Machine-learning estimates, not calculations

tetragonal Ta2Ni(110) deposited on tetragonal AgAlS2(110) / ML-predicted r2SCAN+rVV10 (remark: this method failed a lab check: work of separation) / work of separation 2.89 J/m²
Ti(0001)/Si-ended Ti3SiC2(0001) interface / ML-predicted r2SCAN+rVV10 (remark: this method has passed no lab check, and failed one on pairs that react) / work of separation 4.74 J/m²
Pm-3m TbHg(111) on P63/mmc Ta2AlC(0001) / ML-predicted r2SCAN+rVV10 / work of separation 3.27 J/m²
hexagonal YSi2(10-11) deposited on monoclinic MoO2(100) / ML-predicted r2SCAN+rVV10 / work of separation 1.36 J/m²
Y(0001)/MoB2(01−12) interface / ML-predicted r2SCAN+rVV10 (remark: this method has passed no lab check, and failed one on pairs that react) / work of separation 3.59 J/m²
hexagonal Cr2AlC(0001) deposited on rhombohedral Pt3Te4(0001) / ML-predicted r2SCAN+rVV10 / work of separation 2.52 J/m²
Imma Ca3GeO(011) on P-3m1 La2O3(0001) / ML-predicted r2SCAN+rVV10 / work of separation 1.65 J/m²
Cmmm Nb5B6(010) on Pmmm KAuO2(011) / ML-predicted r2SCAN+rVV10 (remark: this method failed a lab check: work of separation) / work of separation 4.55 J/m²
cubic ZrRu(110) deposited on rhombohedral AlF3(0001) / ML-predicted r2SCAN+rVV10 (remark: this method failed a lab check: work of separation) / work of separation 1.79 J/m²
tetragonal YSi2(103) deposited on orthorhombic ZrGe2(010) / ML-predicted r2SCAN+rVV10 / work of separation 2.44 J/m²
P-3m1 TiTe2(0001) on P6/mmm HfB2(0001) / ML-predicted r2SCAN+rVV10 / work of separation 2.22 J/m²
Td-TaIrTe4(001) deposited on orthorhombic CaAg(001) / ML-predicted r2SCAN+rVV10 / work of separation 1.04 J/m²
tetragonal Ti5Si4(001) deposited on L12 ThRh3(100) / ML-predicted r2SCAN+rVV10 / work of separation 5.83 J/m²
face-centered cubic Pd(100) deposited on hexagonal ZnO(10-10) / ML-predicted r2SCAN+rVV10 (remark: this method failed a lab check: work of separation) / work of separation 1.91 J/m²
L12 Ni3Si(110) deposited on hexagonal Zr5Si3(10-10) / ML-predicted r2SCAN+rVV10 / work of separation 4.64 J/m²
cubic ZrRh3(110) deposited on hexagonal ZrNi3(10-10) / ML-predicted r2SCAN+rVV10 / work of separation 4.36 J/m²
Fm-3m Na2O(110) on I-42d ZnSnP2(100) / ML-predicted r2SCAN+rVV10 / work of separation 0.7 J/m²
tetragonal TiGa3(112) deposited on face-centered cubic Ni(111) / ML-predicted r2SCAN+rVV10 / work of separation 3.83 J/m²
cubic TiN(100) deposited on TaN(10-10) [P-62m] / ML-predicted r2SCAN+rVV10 / work of separation 3.44 J/m²
face-centered cubic Ni(100) deposited on tetragonal Sr2TiO4(001) / ML-predicted r2SCAN+rVV10 (remark: this method failed a lab check: work of separation) / work of separation 0.91 J/m²
Pa-3 PdSb2(111) on P63/mmc AlTi4N3(0001) / ML-predicted r2SCAN+rVV10 / work of separation 3.46 J/m²
cubic BaF2(110) deposited on hexagonal GaN(10-10) / ML-predicted r2SCAN+rVV10 / work of separation 0.79 J/m²
cubic ScS(100) deposited on orthorhombic Sb2Se3(101) / ML-predicted r2SCAN+rVV10 (remark: this method failed a lab check: work of separation) / work of separation 0.68 J/m²
F-43m CuI(110) on Cmcm InVO4(010) / ML-predicted r2SCAN+rVV10 / work of separation 0.86 J/m²